# Machine-learning estimates for real and hypothetical materials

With ML-r²SCAN, we obtain for Mg7Sc4Al5PdRh2 (Cmmm) a predicted energy gap including spin-orbit interaction of 0.0 eV.
With ML-r²SCAN, we obtain for AgLaAl$_4$ (F$\bar{4}$3m, #216) a bulk modulus of 78 GPa.
Calculations on a neutral In monovacancy in InCo$_8$Ge$_8$Pb$_3$ (Fmmm, #69) (In-rich growth conditions) with ML-r²SCAN yield a formation energy before geometry optimization of 0.8 eV.
With ML-r²SCAN, we obtain for Cr$_8$B$_2$Rh (R3m, #160) a CIE L* of 81.
Calculations on C$_{12}$H$_{16}$F$_6$N$_2$O$_4$As$_2$ (P$\bar{1}$, #2) with ML-r²SCAN+rVV10 yield a Poisson's ratio ν of 0.31.
With ML-r²SCAN, we obtain for Ca2Cu7In3 (P2/m) a CIE L* of 83.
With ML-r²SCAN, we obtain for ZrTeO5 (C2/c) a maximum IR mode intensity of 2053 km/mol.
With ML-r²SCAN shifted to the HSE06 gap, we obtain for CaPdO$_3$ (R3c, #161) a n$_c$(589 nm) of 4.3.